# Estimates from a network trained on simulations for possibly hypothetical materials (not calculations)

Zn₂CdCa₂Se₅ [I4̄m2] by ML-r2SCAN+rVV10 → elastic stiffness C11 73 GPa
Ti5CuSe6 [Cmmm] by ML-r²SCAN → minimum plasma frequency 1.44 eV
Sn₃FeNb₈O₂₀ [P31m] by ML-r2SCAN+U → crystallographic density D_x 5.58 g/cc
H₆O₂HfF₆ [C2/c] by ML-r2SCAN and r2SCAN+rVV10 → maximum polar-mode LO frequency ω_LO 3256 1/cm
MgH₄S₂I₂ [Cmm2] by ML-r2SCAN+rVV10 → upper limit of the phonon spectrum 3098 1/cm
AgPd₉Ni₂ [P4/mmm] by ML-r²SCAN → imaginary dielectric function ε_2 (interband only) at 1.5 eV 27.8
ReK₂Rb₃O₆ [Cm] by ML-r2SCAN shifted to the HSE06 gap → static index of refraction (electronic only) 1.88
SnSCl₂ [Pnna] by ML-r²SCAN → cohesive energy 3.05 eV/atom
B₂Li₂NpO₄ [C2/m] by ML-r2SCAN shifted to the HSE06 gap → estimated optical absorption onset relative to E_g 0.155 eV
Li4LuCl7 [P21] by ML-r2SCAN and r2SCAN+rVV10 → ionic dielectric constant 4.7
InCdIr [Pmmm] by ML-r²SCAN → total magnetic moment per atom 0.000 μ_B/atom
ScAgO₂ [R3̄m] by ML-r²SCAN → effective mass of conduction electrons within the a–b plane 0.79 m_e
Zr6CSb2 [C2/m] by ML-r²SCAN → K 122 GPa
PbGa₄CaI₆Cl₆ [P4₂/m] by ML-r2SCAN+rVV10 → crystallographic density D_x 3.93 g/cc
Ga₂Ge₄Ru₂O₁₅ [P3̄m1] by ML-r2SCAN+rVV10 → Young's modulus (Y) 250 GPa
Sn₈S₁₅ [Pnma] by ML-r2SCAN+rVV10 and r2SCAN → electron polaron mass 0.70 m_e
CuC₆P₂H₄SI [Ima2] by ML-r2SCAN+rVV10 and r2SCAN → infrared intensity I_IR of the strongest IR-active phonon 206 km/mol
BaAs₂ [Pc], O substitutional on As by ML-HSE06 (remark: further charges may be stable) → (0/−1) acceptor level below the conduction band 0.52 eV
Pr₂Si₂O₇ (praseodymium disilicate) [C2/m] by ML-r²SCAN → Debye temp. 425 K
Mg2InGaAs [Immm] by ML-r²SCAN → width of the hyperbolic frequency range 0.322 eV
Mg₃Y [Pna2₁] by ML-r²SCAN → crystallographic density D_x 2.67 g/cc
NaLi₅O₂S [P4/mmm] by ML-r2SCAN+rVV10 shifted to the HSE06 gap → static index of refraction (electronic only) 1.77
MgPt₂Sc₅ [I4/mcm] by ML-PBEsol → average volume per atom 20.8 Å³/atom
Mo₄Nb₄Sr₃Cu₂K₃O₂₄ [P4̄3m] by ML-r²SCAN → Young's modulus (Y) 275 GPa